- Bi4Cd5Ga in P-3m1: ML-r2SCAN+rVV10 B0 44.7 GPa